Surrogate-model predictions

At the estimated r²SCAN+rVV10 level, ZrNi3(10-11) with a Ta(100) overlayer shows a work of separation (WoS) of 5.46 J/m^2.

According to estimated r²SCAN+rVV10, P63/mmc Ti(0001) on P63mc CdSe(0001)A (remark: this method failed a lab check: work of separation) has a work of separation (WoS) of 2.33 J/m^2.

According to estimated r²SCAN+rVV10, LaPb3(110) with a ThRh3(110) overlayer has a work of separation (WoS) of 3.18 J/m^2.

At the estimated r²SCAN+rVV10 level, NiS(10-11) with an Al(100) overlayer shows a work of separation (WoS) of 2.04 J/m^2.

At the estimated r²SCAN+rVV10 level, Ag(110) with a Ta6S(100) overlayer shows a work of separation (WoS) of 2.54 J/m^2.

According to estimated r²SCAN+rVV10, TaRu(111) with a cubic TaN(100) overlayer has a work of separation (WoS) of 3.6 J/m^2.

At the estimated r²SCAN+rVV10 level, GaF3(10-14) with a Rb2PbCl6(110) overlayer shows a work of separation (WoS) of 0.49 J/m^2.

According to estimated r²SCAN+rVV10, LaSn3(111) with a Zr(10-11) overlayer has a work of separation (WoS) of 2.64 J/m^2.

According to estimated r²SCAN+rVV10, SiO2(101) (P41212) with a SrCO3(100) overlayer has a work of separation (WoS) of 2.44 J/m^2.

At the estimated r²SCAN+rVV10 level, ScAl3(111) with a Co2MnSi(111) overlayer shows a work of separation (WoS) of 3.73 J/m^2.

At the estimated r²SCAN+rVV10 level, ScSe(100) with a hexagonal C(0001) overlayer shows a work of separation (WoS) of 0.31 J/m^2.

At the estimated r²SCAN+rVV10 level, Fm-3m NdSb(100) on Fm-3m PaN(100) shows a work of separation (WoS) of 1.26 J/m^2.

At the estimated r²SCAN+rVV10 level, ZnCl2(010) with a CaTe(100) overlayer shows a work of separation (WoS) of 0.8 J/m^2.

At the estimated r²SCAN+rVV10 level, Im-3m Mo(110) on C2/m BiS2(10-1) (remark: this method failed a lab check: work of separation) shows a work of separation (WoS) of 2.96 J/m^2.

According to estimated r²SCAN+rVV10, CaAgAs(10-10) with a SrS(100) overlayer has a work of separation (WoS) of 0.8 J/m^2.

According to estimated r²SCAN+rVV10, Pm-3m Fe4N(111) on Pm-3m Cu3Au(111) has a work of separation (WoS) of 3.63 J/m^2.